amorphous Si8As2Te62Se28 by ML-r²SCAN+D3 (remark: a learned potential made the glass) -> formation energy per atom (ΔEf) 0.01 eV atom⁻¹
melt-quenched amorphous SiTiTaO$_x$N$_y$ (Si:Ti:Ta = 87:10:3, O:N = 94:6) by ML-r²SCAN (remark: a learned potential made the glass) -> formation energy per atom (ΔEf) -2.80 eV atom⁻¹
Y0.38Si0.36Ti0.13Al0.13O0.946N0.532 glass by ML-r²SCAN (remark: a learned potential made the glass) -> formation energy per atom (ΔEf) -2.61 eV atom⁻¹
85.1GeO2–8Y2O3–6.9Ta2O5 glass (mol%) by ML-r²SCAN (remark: a learned potential made the glass) -> formation energy per atom (ΔEf) -2.40 eV atom⁻¹